# Output of a DFT surrogate for real and hypothetical materials

We ran ML-DFT-r2SCAN on a (110)-oriented orthorhombic Ti₂GeWN₆ surface (Ibca, orthorhombic) and found that its r²SCAN adsorption energy of H is -0.85 eV.

We ran ML-DFT-r2SCAN on cubic Al₂IrTa₃C (Fd3̄m, cubic) and found that its K_0 is 245 GPa.

We ran ML-r2SCAN+rVV10 on amorphous Sb20Sn11Te69 (remark: a learned potential made the glass) and found that its modulus of elasticity in tension is 22.2 GPa.

When monoclinic ZrSrBaO₄ (P2₁/m, monoclinic) is calculated with ML-r2SCAN+rVV10, the K_0 is 67 GPa.

When orthorhombic barium metasilicate (001) grown on tetragonal Ba₂ZnN₂(001) is calculated with ML-r2SCAN+rVV10 with HSE06 band edges, the band offset VBM(BaSiO₃) − VBM(Ba₂ZnN₂) is -3.82 eV.

When bilayer Ca₂CuO₂I₂ is calculated with ML-r2SCAN+rVV10 (remark: this method failed a lab check), the W_sep is 0.254 J/m^2.

We ran ML-r2SCAN with HSE06 band edges on lithium replacing copper (Li_Cu) in tetragonal Ga₂CuAsSe₂ (I4̄m2, tetragonal) (remark: further charges may be stable) and found that its transition level ε(1+/0) measured from the VBM is 0.05 eV.

When monoclinic Cu₂BaNa₂O₄ (C2/m, monoclinic) is calculated with ML-DFT-HSE06, the predicted bandgap energy is 2.61 eV.

We ran ML-r2SCAN with HSE06 band edges on carbon replacing oxygen (C_O) in monoclinic Al₂CaO₄ (P2₁/m, monoclinic) (remark: further charges may be stable) and found that its transition level ε(0/1-) measured from the VBM is 3.36 eV.

We ran ML-r2SCAN+rVV10 on monoclinic ordered Mg₀.₅Cd₀.₅As₂ (Pc, monoclinic) and found that its shear elastic modulus is 20.5 GPa.

We ran an ML model of the study of a defect (r2SCAN+rVV10, against HSE06's band edges) on zirconium replacing vanadium (Zr_V) in orthorhombic V₂O₅ (Pnma, orthorhombic) (remark: further charges may be stable) and found that its ΔE_f of the defect at midgap under optimal growth conditions for its formation is 2.44 eV.

When monoclinic Mo₂Sn₂Nb₄Mg₂O₂₃ (Cm, monoclinic) is calculated with ML-DFT-HSE06, the predicted bandgap energy is 3.03 eV.

We ran ML-r2SCAN+rVV10 with HSE06 band edges on a hexagonal lanthanum(0001) contact on tetragonal zinc fluoride (101), coincidence cell 2 (remark: this method failed a lab check) and found that its electron Schottky barrier is 0.62 eV.

When tetragonal AlGaBeSe₄ (I4̄, tetragonal) is calculated with ML-DFT-HSE06, the predicted bandgap energy is 3.11 eV.

When non-crystalline Fe₀.₆₇Ni₀.₂Y₀.₀₉Ba₀.₀₄ is calculated with ML-DFT-r2SCAN (remark: a learned potential made the glass), the ΔE_form is 0.09 eV atom⁻¹.

When 1L platinum diselenide supported on antimony(011̄2) is calculated with ML-r2SCAN+rVV10, the unrelaxed work of separation W_sep is 0.39 J/m^2.

When V3Si on GaN(000-1) is calculated with ML-DFT-r2SCAN, the specific interfacial energy is 0.95 J/m^2.

We ran an ML model of a dielectric-dependent hybrid with spin–orbit coupling on the junction between β-Al₁.₂₅In₀.₅Ga₀.₂₅O₃ and β-Al₀.₂₅In₀.₅Ga₁.₂₅O₃ on β-Ga₂O₃(010) (remark: this method failed a lab check) and found that its band offset VBM(β-Al₁.₂₅In₀.₅Ga₀.₂₅O₃) − VBM(β-Al₀.₂₅In₀.₅Ga₁.₂₅O₃) is -0.28 eV.

When tetragonal AgTiCa₂ (P4/mmm, tetragonal) is calculated with ML-DFT-r2SCAN, the Drude plasma energy ħΩ_p is 2.71 eV.

When orthorhombic W₃NbTa₂ (Cmmm, orthorhombic) is calculated with ML-DFT-r2SCAN, the K_0 is 255 GPa.

We ran ML-r2SCAN with HSE06 band edges on Li on Zn's site in ZnInAlO4 (Cmcm) (remark: further charges may be stable) and found that its transition level ε(0/1-) measured from the VBM is 1.39 eV.

When tetragonal FeCrSr₂F₈ (P4₂/mnm, tetragonal) is calculated with ML-r2SCAN+U+rVV10, the predicted bandgap energy is 2.37 eV.

We ran ML-r2SCAN+rVV10 on calcium stannate (001) covered by lead(111) (remark: this method failed a lab check) and found that its ideal work of separation is 0.73 J/m^2.

When a (010)-oriented monoclinic AlCuTeSe surface (Cc, monoclinic) (from the bulk band edges) is calculated with ML-DFT-HSE06, the ionisation energy is 5.65 eV.